Machine-learning estimates, not calculations

With ML-r2SCAN+rVV10, we obtain for Tl(0001) on Co-ended CoSi(111) (FeSi structure) (remark: this method has passed no lab check, and failed one on pairs that react) a work of interfacial separation per unit area of 1.5 J/m².
With ML-r2SCAN+rVV10, we obtain for cubic Ir(111) grown on trigonal SiO2(01-11) (remark: this method failed a lab check: work of separation) an interface separation energy of 1.8 J/m².
Calculations on cubic HfIr3(111) grown on hexagonal La(0001) with ML-r2SCAN+rVV10 yield an interface separation energy of 3.8 J/m².
With ML-r2SCAN+rVV10, we obtain for P42/mnm TaO2(100) on Fm-3m Co2MnAl(100) an interface separation energy of 2.3 J/m².